ML-r2SCAN predicts that orthorhombic intermetallic Ca₂PtNiAl₄ (Amm2) has a DOS(E_F) (with SOC) of 0.425 per eV per atom.
ML-r2SCAN gives tetragonal copper cadmium oxide (Cu₂CdO₄) (I4₁/a) a highest LO phonon frequency at Γ of 680 cm⁻¹.
ML-r2SCAN shifted to the HSE06 gap gives monoclinic lanthanum indium oxide (La₄In₂O₉) (P2₁/c) a predicted absorption onset relative to the band gap of 0.201 eV.
ML-r2SCAN gives CsScSn (P4/nmm) an E_coh of 3.13 eV/atom.